These calculated values have been blurred a little, so none is exact.

Question: For Ga-vacancy-assisted migration of Ga-site Sn in β-gallium oxide (doubly negative) (remark: r2SCAN's barrier changed by -0.33 eV from the smaller supercell to the larger, so it may not be converged in the cell's size), what is the upper bound on the migration barrier (within the (0 0 1) plane) in approximate r2SCAN meta-GGA? Answer: 4.17 eV.
Note on Ar diffusing interstitially in θ-alumina (net charge 0): upper bound on the migration barrier (in all three dimensions) with approximate r2SCAN meta-GGA is 2.93 eV.
For In migration by the interstitial mechanism in HfSiO4 (I41/amd, zircon-type, charge +3), the upper bound on the migration barrier (in all three dimensions) at the approximate r2SCAN meta-GGA level of theory is about 1.6 eV.
With approximate r2SCAN meta-GGA, the upper bound on the migration barrier (in all three dimensions) for Y-vacancy-assisted migration of Y-site Sc in rhombohedral yttrium oxyfluoride (triply negative) is 4.0 eV.
Approximate r2SCAN meta-GGA predicts the upper bound on the migration barrier (in all three dimensions) for F migration by the vacancy mechanism in BeO (P63mc, wurtzite, on O's site, paired with a vacancy of O, charge +1) (remark: At the highest saddle the closed shell isn't the lowest electronic state) to be 5.36 eV.
As for Mn diffusing interstitially in ordered ferroelectric HZO (net charge 0, unpaired electrons: 1) (remark: If the spin changes on the way, to 3 unpaired electrons, the barrier in r2SCAN could be as low as 1.76 eV; If the spin changes on the way, to 3 unpaired electrons, the barrier in HSE06 could be as low as 1.50 eV), the upper bound on the migration barrier (in all three dimensions) with approximate r2SCAN meta-GGA comes out at 3.54 eV.
Next is O-vacancy-assisted migration of O-site S in garnet YAG (net charge 0) (remark: At the highest saddle the closed shell isn't the lowest electronic state), where approximate r2SCAN meta-GGA puts the upper bound on the migration barrier (in all three dimensions) at about 3.59 eV.
Approximate r2SCAN meta-GGA upper bound on the migration barrier (within the (0 1 0) plane) for O-vacancy-assisted migration of O-site N in polar orthorhombic hafnium oxide (singly negative) (remark: The program warned of excitonic_instability at the lowest form or on the highest hop, so an electronic state may not be the lowest; At the highest saddle the closed shell isn't the lowest electronic state; If the spin changes on the way, to 2 unpaired electrons, the barrier in HSE06 could be as low as 3.03 eV): about 2.75 eV.
For reference, the approximate r2SCAN meta-GGA upper bound on the migration barrier (in all three dimensions) for Al migration by the vacancy mechanism in Ga2O3 (C2/m, β-phase, on Ga's site, paired with a vacancy of Ga, charge -3) (remark: r2SCAN's barrier changed by -0.31 eV from the smaller supercell to the larger, so it may not be converged in the cell's size) is 3.29 eV.
The upper bound on the migration barrier (within the (0 0 1) plane) that approximate r2SCAN meta-GGA assigns to As diffusing interstitially in rutile germanium dioxide (net charge +5) is 2.4 eV.
Question: For Ag diffusing interstitially in α-quartz germanium dioxide (singly positive), what is the upper bound on the migration barrier (in all three dimensions) in approximate r2SCAN meta-GGA? Answer: 1.15 eV.
Within the approximate r2SCAN meta-GGA approximation, the upper bound on the migration barrier (in all three dimensions) for Li diffusing interstitially in zircon-type ZrSiO4 (singly positive) takes the value about 1.8 eV.
The approximate r2SCAN meta-GGA result for the upper bound on the migration barrier (within the (2 0 -1) plane) of Pd diffusing interstitially in θ-alumina (doubly positive) is 1.95 eV.
Our approximate r2SCAN meta-GGA estimate of the upper bound on the migration barrier (within the (1 0 0) plane) for Si diffusing interstitially in θ-alumina (net charge +4) (remark: In r2SCAN a form with the displaced host atom further from the guest, or the host further rearranged, lies up to 0.2 eV below the lowest compact form) is about 2.16 eV.
According to approximate r2SCAN meta-GGA, the upper bound on the migration barrier (in all three dimensions) for As diffusing interstitially in GaN (gallium nitride) (singly negative) (remark: In r2SCAN a form with the displaced host atom further from the guest, or the host further rearranged, lies up to 0.3 eV below the lowest compact form) equals about 1.74 eV.
For a system consisting of Zr diffusing interstitially in α-quartz germanium dioxide (net charge +4), the approximate r2SCAN meta-GGA upper bound on the migration barrier (in all three dimensions) is about 1.75 eV.
At the approximate r2SCAN meta-GGA level, the upper bound on the migration barrier (in all three dimensions) for In migration by the interstitial mechanism in HfO2 (Pca21, polar orthorhombic, charge +3) (remark: r2SCAN's barrier changed by +0.53 eV from the smaller supercell to the larger, so it may not be converged in the cell's size) is 2.67 eV.
In the case of Zn diffusing interstitially in tetragonal zirconia (net charge 0) (remark: The r2SCAN search in the smaller supercell gave a path whose top lies 0.3 eV above this path's highest saddle in that same cell; With this defect the whole of the smaller supercell can distort from the tetragonal structure, and fall in r2SCAN by 1.5 eV; The lowest form's or the saddle's largest moves, in the smaller cell and then in HSE06, add up to over 0.8 Å, so HSE06's value is less sure), the upper bound on the migration barrier (in all three dimensions) from approximate r2SCAN meta-GGA is 1.72 eV.
